Predictions of a model fitted to DFT for materials that may not exist:

Mo3Pt on amorphous ZrO2
functional: ML-r²SCAN
remark: a learned potential made the glass; this method failed a lab check
eWF: 4.17 eV